## TaC(100) deposited on CrB(010)
ML-r²SCAN+rVV10 results
remark: this method failed a lab check
work of separation W_sep: 4.2 J m⁻²

## yttrium niobate (YNbO₄) (space group C2/c, #15), Ti-on-Nb substitution, growth conditions giving the lowest defect formation energy
ML-r²SCAN with HSE06 band edges results
remark: further charges may be stable
formation energy with the Fermi level at midgap: -0.5 eV

## Pd6Pt5Sn (space group Cmmm), (100) surface
ML-RPBE results
ΔE_H (RPBE): -0.4 eV

## 85Ta₂O₅-15Nb₂O₅ glass (mol%)
ML-r2SCAN meta-GGA results
remark: a learned potential made the glass
static relative permittivity εr: 20

## HfY₂BaN₄ (space group Cmcm, #63)
ML-r2SCAN meta-GGA results
shear modulus of elasticity: 69 GPa

## CaAuIn3 (space group P21/m), (100) surface
ML-r2SCAN meta-GGA results
E_vac − EF: 3.9 eV

## Si(111) with a MgAu overlayer, with interfacial Te
ML-r²SCAN with HSE06 band edges results
remark: this method failed a lab check
ΦBn: 0.5 eV

## AlSb(110)/Ba₃Nb₂O₈(0001) heterojunction
ML-r²SCAN+rVV10 with HSE06 band edges results
valence band offset Ev(AlSb) − Ev(Ba₃Nb₂O₈): 1.5 eV

## Ga₂AsP(110) with a TiRu overlayer
ML-r²SCAN with HSE06 band edges results
remark: this method failed a lab check
ΦBn: 0.9 eV

## P-copper tungsten sulfide, S vacancy, growth conditions giving the lowest defect formation energy
ML-r²SCAN+rVV10 with HSE06 band edges results
remark: further charges may be stable
formation energy with the Fermi level at midgap: 2.9 eV

## Li(110) deposited on Cu₃Ge(100), lattice match 4
ML-r²SCAN+rVV10 results
remark: this method failed a lab check
work of separation W_sep: 1.9 J m⁻²

## InₓGa₁₋ₓAs (x = 0.875)/GaAs₁₋ₓSbₓ (x = 0.25) heterostructure on a (001) InP substrate
ML-HSE06 with spin–orbit coupling results
remark: this method failed a lab check
conduction band offset Ec(GaAs₀.₇₅Sb₀.₂₅) − Ec(In₀.₈₇₅Ga₀.₁₂₅As): 0.4 eV

## Al₂Sr₂O₅ (space group Pbca, #61), (100) surface plane
ML-r²SCAN+rVV10 results
ionization energy: 4.8 eV

## Lu₂NiHf₂O₈ (space group C2/c, #15), (110) surface plane
ML-r²SCAN+U results
specific surface energy: 1.4 J m⁻²

## ZnS(001) with a Ti₅Si₃ overlayer
ML-r2SCAN meta-GGA results
interface energy E_int: 0.2 J m⁻²

## Zr₄HfMgN₆ (space group Cmmm, #65), (100) surface plane
ML-RPBE results
ΔE_H (RPBE): -0.2 eV